Neural-network predictions for real and hypothetical materials:

At the ML-r2SCAN+rVV10 level, ThSnTe4 (Cmc21) shows a transverse sound speed of 1.47 km/s.

According to ML-r2SCAN+U, Ni4CrHfY3O15 (#102) has a transverse sound speed of 3.52 km/s.

According to ML-r²SCAN, Ca2Au2InP (P3m1) has a transverse sound speed of 1.94 km/s.

At the ML-r2SCAN+U+rVV10 level, InTeCl7 (#1) shows a transverse sound speed of 1.46 km/s.